Estimates from a network trained on simulations for possibly hypothetical materials.

With ML-r2SCAN+U, we obtain for Sr3La3Ti5V4Fe3O30 (space group Pc) (300 K) an isotopically pure lattice thermal conductivity of 2.86 W/(m K).

Calculations on BeSb2Te4O2 (space group Pc) with ML-DFT-r2SCAN yield a mean lattice thermal conductivity with one isotope of each element at 300 K by the Boltzmann equation in r2SCAN of 1.74 W/(m K).